| crystal | method | remark | electron barrier [eV] |
|---|---|---|---|
| NbRh3 (110) on an AlN (10-10) substrate | ML-r²SCAN+rVV10 with HSE06 band edges | this method failed a lab check | 2.96 |
| ZrSiSe (001) on a hexagonal GaN (10-10) substrate | ML-r²SCAN+rVV10 with HSE06 band edges | this method failed a lab check | 1.53 |
| Ag (111) on a CaS (100) substrate | ML-r²SCAN+rVV10 with HSE06 band edges | this method failed a lab check | 1.05 |
| TiSi2 (001) [Fddd] on a ThOSe (001) substrate | ML-r²SCAN+rVV10 with HSE06 band edges | this method failed a lab check | -0.29 |
| Pm (0001) on a cubic ZnS (100) substrate | ML-r²SCAN+rVV10 with HSE06 band edges | this method failed a lab check; 4f levels left out | 1.29 |
| AuSn (10-10) on a MgO (100) substrate, lattice match 2 | ML-r²SCAN+rVV10 with HSE06 band edges | this method failed a lab check | 3.94 |
| Au (100) on a KPrO2 (10-14) substrate | ML-r²SCAN+rVV10 with HSE06 band edges | this method failed a lab check; 4f levels left out | 3.00 |
| Fm-3m Al(111) on P21/c La2SiO5(010) | ML-r²SCAN+rVV10 with HSE06 band edges | this method failed a lab check | 1.94 |
| Pmmn CuTe(001) on P4/nmm SrHCl(001) | ML-r²SCAN+rVV10 with HSE06 band edges | this method failed a lab check | 2.95 |
| Mo2N (001) on a ZnGa2S4 (100) substrate | ML-r²SCAN+rVV10 with HSE06 band edges | this method failed a lab check | 1.65 |
| Pnma Ni2Si(001) on F-43m GaP(110) | ML-r²SCAN+rVV10 with HSE06 band edges | this method failed a lab check | 1.28 |
| Al (111) on a TmN (100) substrate | ML-r²SCAN+rVV10 with HSE06 band edges | this method failed a lab check; 4f levels left out | -0.21 |
| PtSn (10-11) on a GaAs (110) substrate | ML-r²SCAN+rVV10 with HSE06 band edges | this method failed a lab check | 0.88 |
| WSi2 (001) on a FeSi (100) substrate | ML-r²SCAN+rVV10 with HSE06 band edges | this method failed a lab check | 0.78 |
| Ir2P (110) on a BaPdS2 (110) substrate | ML-r²SCAN+rVV10 with HSE06 band edges | this method failed a lab check | 0.13 |
| BaPd (010) on a CuGaS2 (101) substrate | ML-r²SCAN+rVV10 with HSE06 band edges | this method failed a lab check | 0.66 |